Values estimated by a neural network.

Compound & Theory & Electron barrier [eV] \\
\hline
silver(001)/tantalum(V) nitride (011) (pseudobrookite structure) interface & ML-r²SCAN+rVV10 with HSE06 band edges & 0.03 \\
titanium(0001)/barium sulfate (001) (baryte structure) interface & ML-r²SCAN+rVV10 with HSE06 band edges & 2.53 \\
Rh(001) on GaPO4(01−12) (berlinite structure) & ML-r²SCAN+rVV10 with HSE06 band edges & 2.71 \\
copper(001)/titanium dioxide (001) (anatase structure) interface & ML-r²SCAN+rVV10 with HSE06 band edges & 0.16 \\
antimony(0001)/alumina(0001) (corundum structure) interface & ML-r²SCAN+rVV10 with HSE06 band edges & 5.50 \\
scandium trialuminide (111)/lanthanum oxybromide (001) (matlockite structure) interface & ML-r²SCAN+rVV10 with HSE06 band edges & 1.47 \\
nickel(111)/lanthanum oxide (0001) (A-type sesquioxide structure) interface & ML-r²SCAN+rVV10 with HSE06 band edges & 2.14 \\
Nb(110) on YF3(010) (β-YF3 structure) & ML-r²SCAN+rVV10 with HSE06 band edges & 3.25 \\